Estimated by a model fitted to DFT

compound & functional & remark & work of interfacial separation [J m-2] \\
\hline
Ac₂O₃ (0001) [P3̄m1] on top of AgYTe₂ (101) [P4̄2₁m] & ML-r2SCAN+rVV10 & - & 1.16 \\
Pm-3m PrCd(100) on Fm-3m SrTe(100) & ML-r2SCAN+rVV10 & this method failed a lab check: work of separation & 0.65 \\
Pm-3m FeCo(110) on I41/amd YSi2(101) & ML-r2SCAN+rVV10 & - & 3.62 \\
LaNi₂ (100) [Fd3̄m] on top of In (001) [I4/mmm] & ML-r2SCAN+rVV10 & - & 2.37 \\